Mg6N2Po3 [R-3c] | ML-r2SCAN+rVV10 | largest gap in the vibrational density of states (VDOS): 52 cm^-1
AgAl5Se8 [P-42m] | ML-r2SCAN+rVV10 | largest gap in the vibrational density of states (VDOS): 61 cm^-1
Cu3F10Rb4 [C2] | ML-r2SCAN | largest gap in the vibrational density of states (VDOS): 21 cm^-1
AsF3GaH2O4Rb [C2/c] | ML-r2SCAN | largest gap in the vibrational density of states (VDOS): 1959 cm^-1
Cl6K2Nb [P4/mnc] | ML-r2SCAN+rVV10 | largest gap in the vibrational density of states (VDOS): 45 cm^-1
F6MgMn2 [R-3] | ML-r2SCAN+U | largest gap in the vibrational density of states (VDOS): 18 cm^-1
Ti4GeSb3Rh4 [F-43m] | ML-r2SCAN | largest gap in the vibrational density of states (VDOS): 6 cm^-1
Zn(CH4N2S)2(SCN)2 [P-1] | ML-r2SCAN+rVV10 | largest gap in the vibrational density of states (VDOS): 1276 cm^-1